According to ML-r²SCAN+rVV10, the CdAlCl4 homobilayer (remark: this method failed a lab check) has a work of separation of 0.17 J/m².

At the ML-r²SCAN+rVV10 level, the GeTe homobilayer (remark: this method failed a lab check) shows a work of separation of 0.34 J/m².